Predictions of a model fitted to DFT for known or invented materials (not first-principles results)

* Ir3PtAl4 [Immm]: ML-r²SCAN atomisation energy per atom including spin-orbit effects 5.8 eV/atom
* hexagonal GeS (germanium(II) sulfide) [P6<sub>3</sub>mc]: ML-r2SCAN+rVV10 atomisation energy per atom including spin-orbit effects 3.7 eV/atom
* trigonal Sr<sub>2</sub>B<sub>2</sub>Sb<sub>4</sub>As<sub>3</sub>Pd<sub>9</sub> [P-3m1]: ML-r2SCAN+rVV10 atomisation energy per atom including spin-orbit effects 4.3 eV/atom
* orthorhombic SrPbCdO<sub>4</sub> [Pmc2<sub>1</sub>]: ML-r²SCAN atomisation energy per atom including spin-orbit effects 4.0 eV/atom
* Mn4AlSnBi3 [Cm]: ML-r²SCAN atomisation energy per atom including spin-orbit effects 2.7 eV/atom
* cubic (H<sub>3</sub>O)NbF<sub>6</sub> [I2<sub>1</sub>3]: ML-r2SCAN+rVV10 atomisation energy per atom including spin-orbit effects 4.5 eV/atom
* tetragonal CdInGaTe<sub>4</sub> [I-4]: ML-r2SCAN+rVV10 atomisation energy per atom including spin-orbit effects 2.7 eV/atom
* orthorhombic La<sub>3</sub>Nb<sub>2</sub>CoSb<sub>2</sub> [Pnma]: ML-r2SCAN+rVV10 atomisation energy per atom including spin-orbit effects 5.2 eV/atom
* tetragonal CaPtAuAl<sub>2</sub> [P4/nmm]: ML-r²SCAN atomisation energy per atom including spin-orbit effects 4.5 eV/atom
* hexagonal Zn<sub>10</sub>AgPd<sub>7</sub>Au<sub>8</sub> [P6mm]: ML-r²SCAN atomisation energy per atom including spin-orbit effects 3.2 eV/atom
* YPt2Zn4 [I4/mmm]: ML-r²SCAN atomisation energy per atom including spin-orbit effects 3.5 eV/atom
* monoclinic PdSi<sub>3</sub>Se<sub>8</sub> [C2/m]: ML-r2SCAN+rVV10 atomisation energy per atom including spin-orbit effects 3.7 eV/atom